## W(110)/corundum-structured In2O3(01−12)
ML-r2SCAN+rVV10 results
remark: this method failed a lab check
contact angle: 104 degrees

## Mg(0001) on LiTaO3(10−10) (lithium niobate structure)
ML-r2SCAN+rVV10 results
remark: this method failed a lab check
contact angle: 62 degrees

## Sr(111)/AlF3(10−10)
ML-r2SCAN+rVV10 results
remark: this method failed a lab check
contact angle: 23 degrees

## Pt(111)/NbSi2(11−21)
ML-r2SCAN+rVV10 results
remark: this method failed a lab check
contact angle: 0 degrees

## Ag(111)/4H-structured SiC(10−10)
ML-r2SCAN+rVV10 results
remark: this method failed a lab check
contact angle: 46 degrees

## Pt(001)/Mo-terminated SrMoO3(001)
ML-r2SCAN+rVV10 results
remark: this method failed a lab check
contact angle: 86 degrees

## CuZn(110)/N-terminated Ti3AlN(001)
ML-r2SCAN+rVV10 results
remark: this method failed a lab check
contact angle: 54 degrees

## K(110) on CaTiO3(001) (orthorhombic perovskite structure)
ML-r2SCAN+rVV10 results
remark: this method failed a lab check
contact angle: 0 degrees

## TiN(001)/La2O3(0001)
ML-r2SCAN+rVV10 results
remark: this method failed a lab check
contact angle: 118 degrees

## Al(001)/Si-terminated Mo3Si(110)
ML-r2SCAN+rVV10 results
remark: this method failed a lab check
contact angle: 0 degrees

## AgMg(110)/Pb-terminated PbTiO3(100)
ML-r2SCAN+rVV10 results
remark: this method failed a lab check
contact angle: 107 degrees

## Au(001)/Bi2O3(−101)
ML-r2SCAN+rVV10 results
remark: this method failed a lab check
contact angle: 119 degrees

## Ag(111) on SiC(110) (zinc blende structure)
ML-r2SCAN+rVV10 results
remark: this method failed a lab check
contact angle: 58 degrees

## Al(111)/NiSi2(110)
ML-r2SCAN+rVV10 results
remark: this method failed a lab check
contact angle: 12 degrees

## Ti(0001)/layered boron nitride-structured BN(0001)
ML-r2SCAN+rVV10 results
remark: this method failed a lab check
contact angle: 119 degrees

## Ag(001)/BaWO4(101)
ML-r2SCAN+rVV10 results
remark: this method failed a lab check
contact angle: 131 degrees

## Sr(111)/Sr-terminated SrZrO3(010)
ML-r2SCAN+rVV10 results
remark: this method failed a lab check
contact angle: 1 degrees

## Al(001) on CaWO4(112) (scheelite structure)
ML-r2SCAN+rVV10 results
remark: this method failed a lab check
contact angle: 117 degrees

## Re(0001)/Mo-terminated MoB2(0001)
ML-r2SCAN+rVV10 results
remark: this method failed a lab check
contact angle: 43 degrees

## Y(0001)/Al-terminated LiAlO2(101)
ML-r2SCAN+rVV10 results
remark: this method failed a lab check
contact angle: 33 degrees

## Cu(001)/C54-structured TiSi2(001)
ML-r2SCAN+rVV10 results
remark: this method failed a lab check
contact angle: 51 degrees

## Rh(111)/NbC(001)
ML-r2SCAN+rVV10 results
remark: this method failed a lab check
contact angle: 67 degrees

## Ir(111)/BaF2(111)
ML-r2SCAN+rVV10 results
remark: this method failed a lab check
contact angle: 143 degrees

## Rh(111)/LiGaO2(100)
ML-r2SCAN+rVV10 results
remark: this method failed a lab check
contact angle: 103 degrees

## Ag(111)/CeO2(111)
ML-r2SCAN+rVV10 results
remark: this method failed a lab check
contact angle: 108 degrees

## Au(001)/KBr(001)
ML-r2SCAN+rVV10 results
remark: this method failed a lab check
contact angle: 133 degrees

## Fe(110)/Y2Si2O7(110)
ML-r2SCAN+rVV10 results
remark: this method failed a lab check
contact angle: 123 degrees

## Li(110) on PbWO4(001) (scheelite structure)
ML-r2SCAN+rVV10 results
remark: this method failed a lab check
contact angle: 13 degrees

## Pd(001)/Nb-terminated Nb2AlC(0001)
ML-r2SCAN+rVV10 results
remark: this method failed a lab check
contact angle: 0 degrees

## Hf(0001) on HfSi2(101) (C49 structure)
ML-r2SCAN+rVV10 results
remark: this method failed a lab check
contact angle: 35 degrees

## Al(001)/Si2N2O(110)
ML-r2SCAN+rVV10 results
remark: this method failed a lab check
contact angle: 69 degrees

## Mo(110)/WB(112)
ML-r2SCAN+rVV10 results
remark: this method failed a lab check
contact angle: 60 degrees